Estimates from a network trained on simulations for real and hypothetical materials (not simulated directly):

compound	symmetry	theory	SOC-induced valence-band spin splitting [meV]
LaAgPF	R3	ML-r²SCAN with spin–orbit coupling	0.80
N24H42As2Bi2Pd	P-1	ML-r²SCAN with spin–orbit coupling	0.01
Rb10SiMoH2O10	Fmmm	ML-r²SCAN with spin–orbit coupling	0.00
Li2Ag(SCN)3	P21/c	ML-r²SCAN with spin–orbit coupling	0.00
BaSnTeO6	P312	ML-r²SCAN with spin–orbit coupling	11.90
Nb3BiV6O24	R3	ML-r²SCAN with spin–orbit coupling	0.00
P2H12F5N6Sb	C2/m	ML-r²SCAN with spin–orbit coupling	0.00
As8Se3S9	P-1	ML-r²SCAN with spin–orbit coupling	0.00
BaTi15O31	P1	ML-r²SCAN with spin–orbit coupling	0.04
Ca5Sb2O2	Ima2	ML-r²SCAN with spin–orbit coupling	0.27
CsAgUTe3	Cmcm	ML-r²SCAN with spin–orbit coupling	0.01
Mn2ZrON2	Cmc2_1	ML-r²SCAN with spin–orbit coupling	1.99